Surrogate-model predictions

Q: What does ML-estimated r²SCAN+rVV10 give for ZnSnP<sub>2</sub> (110) on a ScN (100) substrate?
A: The work of separation per unit area is 0.7 J/m².

Task: estimate the ML-estimated r²SCAN+rVV10 result for TaIr<sub>3</sub> (100) on an Ir<sub>3</sub>Si (101) substrate.
Answer: work of separation per unit area 5.9 J/m²

Task: estimate the ML-estimated r²SCAN+rVV10 result for Ca<sub>3</sub>Ti<sub>2</sub>O<sub>7</sub> (100) on a tetragonal ZrO<sub>2</sub> (100) substrate.
Answer: work of separation per unit area 1.3 J/m²

Q: What does ML-estimated r²SCAN+rVV10 give for Zr (0001) on a ZrSi<sub>2</sub> (021) substrate?
A: The work of separation per unit area is 3.7 J/m².

Task: estimate the ML-estimated r²SCAN+rVV10 result for TaB (010) on a NdSe (100) substrate.
Answer: work of separation per unit area 2.4 J/m²

Task: estimate the ML-estimated r²SCAN+rVV10 result for Ir (110) on a Ti<sub>2</sub>N (210) substrate.
Answer: work of separation per unit area 5.3 J/m²

Q: What does ML-estimated r²SCAN+rVV10 give for P63/mmc Sr(10-11) on P4/mbm Mo3B2(110)?
A: The work of separation per unit area is 2.4 J/m².

Task: estimate the ML-estimated r²SCAN+rVV10 result for tetragonal YSi<sub>2</sub> (001) on a Ta (110) substrate.
Answer: work of separation per unit area 4.4 J/m²

Q: What does ML-estimated r²SCAN+rVV10 give for BaNbO<sub>3</sub> (100) on a TiSi<sub>2</sub> (010) (Fddd) substrate?
A: The work of separation per unit area is 1.9 J/m².

Task: estimate the ML-estimated r²SCAN+rVV10 result for Fm-3m Yb(110) on P4/mmm TaRu(110).
Answer: work of separation per unit area 2.5 J/m²

Q: What does ML-estimated r²SCAN+rVV10 give for Mg (10-10) on a SiS<sub>2</sub> (100) substrate (remark: this method failed a lab check: work of separation)?
A: The work of separation per unit area is 0.2 J/m².

Task: estimate the ML-estimated r²SCAN+rVV10 result for P42/mnm RuO2(100) on Cmcm BaPd(010).
Answer: work of separation per unit area 2.2 J/m²

Task: estimate the ML-estimated r²SCAN+rVV10 result for TbMg (111) on a MgF<sub>2</sub> (101) substrate (remark: this method failed a lab check: work of separation).
Answer: work of separation per unit area 1.1 J/m²

Task: estimate the ML-estimated r²SCAN+rVV10 result for Cmcm Ca3VN3(001) on R-3m RbHoO2(10-11).
Answer: work of separation per unit area 1.1 J/m²

Task: estimate the ML-estimated r²SCAN+rVV10 result for Sn (100) on a FeSe<sub>2</sub> (101) substrate (remark: this method failed a lab check: work of separation).
Answer: work of separation per unit area 1 J/m²

Q: What does ML-estimated r²SCAN+rVV10 give for Cmcm HfSi2(021) on P21/m ZrSe3(001) (remark: this method failed a lab check: work of separation)?
A: The work of separation per unit area is 0.7 J/m².

Q: What does ML-estimated r²SCAN+rVV10 give for P-3m1 Sb2Te(0001) on I-4 Ni3P(101)?
A: The work of separation per unit area is 1.4 J/m².

Task: estimate the ML-estimated r²SCAN+rVV10 result for Bi<sub>2</sub>In<sub>4</sub>S<sub>9</sub> (100) on a CuCl (110) substrate.
Answer: work of separation per unit area 0.4 J/m²

Task: estimate the ML-estimated r²SCAN+rVV10 result for TiAl (110) on a Ba<sub>2</sub>NF (10-14) substrate (remark: this method failed a lab check: work of separation).
Answer: work of separation per unit area 1.8 J/m²

Task: estimate the ML-estimated r²SCAN+rVV10 result for Ta<sub>2</sub>C (0001) on a LaScO<sub>3</sub> (100) substrate (remark: this method failed a lab check: work of separation).
Answer: work of separation per unit area 2.1 J/m²

Q: What does ML-estimated r²SCAN+rVV10 give for I41/amd HfSiO4(101) on Pnnm PtO2(100)?
A: The work of separation per unit area is 1.7 J/m².

Task: estimate the ML-estimated r²SCAN+rVV10 result for Fd-3m YIr2(110) on Fm-3m Cu(110).
Answer: work of separation per unit area 3.7 J/m²

Task: estimate the ML-estimated r²SCAN+rVV10 result for NbAs (001) on a RbHoS<sub>2</sub> (0001) substrate (remark: this method failed a lab check: work of separation).
Answer: work of separation per unit area 0.3 J/m²

Q: What does ML-estimated r²SCAN+rVV10 give for HfGe<sub>2</sub> (010) on a RbBr (100) substrate (remark: this method failed a lab check: work of separation)?
A: The work of separation per unit area is 0.3 J/m².

Task: estimate the ML-estimated r²SCAN+rVV10 result for Cmcm YGe3(010) on Pbam Ru5Si3(110).
Answer: work of separation per unit area 4.1 J/m²

Q: What does ML-estimated r²SCAN+rVV10 give for Pa (101) on a Sr<sub>2</sub>NBr (10-11) substrate (remark: this method failed a lab check: work of separation)?
A: The work of separation per unit area is 1.8 J/m².

Task: estimate the ML-estimated r²SCAN+rVV10 result for ThOS (001) on a Sb<sub>2</sub>S<sub>3</sub> (101) substrate.
Answer: work of separation per unit area 0.5 J/m²

Q: What does ML-estimated r²SCAN+rVV10 give for I4/m Ga2Te5(101) on Fd-3m Si(110)?
A: The work of separation per unit area is 1.5 J/m².

Q: What does ML-estimated r²SCAN+rVV10 give for LaOF (101) on a Ge (111) substrate?
A: The work of separation per unit area is 1.2 J/m².

Task: estimate the ML-estimated r²SCAN+rVV10 result for HoTl (110) on a PrPt<sub>2</sub> (111) substrate.
Answer: work of separation per unit area 2.8 J/m²

Q: What does ML-estimated r²SCAN+rVV10 give for Cd (0001) deposited on SnO<sub>2</sub> (110) (remark: this method failed a lab check: a work of adhesion's change between two substrates)?
A: The interface separation energy is 1.1 J/m².

Q: What does ML-estimated r²SCAN+rVV10 give for Ir<sub>2</sub>Si (001) on a Ru<sub>2</sub>Si (001) substrate?
A: The work of separation per unit area is 5.5 J/m².